amorphous Si19Se65S16 | ML-r2SCAN+rVV10 (remark: a learned potential made the glass) | Young's modulus: 11 GPa
amorphous Zr84Ba16 oxide | ML-r2SCAN+rVV10 (remark: a learned potential made the glass) | Young's modulus: 110 GPa
68.4HfO₂·26.3P₂O₅·5.3Al₂O₃ glass | ML-r2SCAN+rVV10 (remark: a learned potential made the glass) | Young's modulus: 88 GPa
Al₅₈Ti₄₂ glass (ρ = 2.296 g/cm³) | ML-r2SCAN+rVV10 (remark: a learned potential made the glass) | Young's modulus: 125 GPa
amorphous In₂₀Ge₂₈Te₅₂ | ML-r2SCAN+rVV10 (remark: a learned potential made the glass) | Young's modulus: 29 GPa
amorphous Ge₁₀As₃₃Se₅₇ | ML-r2SCAN+rVV10 (remark: a learned potential made the glass) | Young's modulus: 15 GPa
Cu₈₇La₁₃ glass | ML-r2SCAN meta-GGA (remark: a learned potential made the glass; the modulus is about 15% above a fully relaxed glass's) | Young's modulus: 67 GPa
amorphous (TiO₂)₀.₇₇₂(ZnO)₀.₁₆₉(La₂O₃)₀.₀₅₈ | ML-r2SCAN+rVV10 (remark: a learned potential made the glass) | Young's modulus: 115 GPa
amorphous (P₂O₅)₀.₄₇₁(SiO₂)₀.₃₆₈(TeO₂)₀.₁₆₂ | ML-r2SCAN+rVV10 (remark: a learned potential made the glass) | Young's modulus: 55 GPa
amorphous W₆Ge₅₄As₄₀ | ML-r2SCAN+rVV10 (remark: a learned potential made the glass) | Young's modulus: 58 GPa
amorphous N92Y8 oxide | ML-r2SCAN+rVV10 (remark: a learned potential made the glass) | Young's modulus: 39 GPa
amorphous Si28Ge72 | ML-r2SCAN+rVV10 (remark: a learned potential made the glass) | Young's modulus: 89 GPa
amorphous Ge₃Se₉₇ | ML-r2SCAN+rVV10 (remark: a learned potential made the glass) | Young's modulus: 11 GPa
amorphous Ge₃₄Sb₃₀S₃₆ | ML-r2SCAN+rVV10 (remark: a learned potential made the glass) | Young's modulus: 34 GPa
amorphous (In₂O₃)₀.₃₇₇(Ga₂O₃)₀.₃₇₇(ZnO)₀.₁₅₈(ZrO₂)₀.₀₈₈ | ML-r2SCAN+rVV10 (remark: a learned potential made the glass) | Young's modulus: 111 GPa
amorphous Hf₀.₅₉La₀.₃₂Sr₀.₀₉O₀.₁₃₃N₁.₀₇₈ | ML-r2SCAN+rVV10 (remark: a learned potential made the glass) | Young's modulus: 106 GPa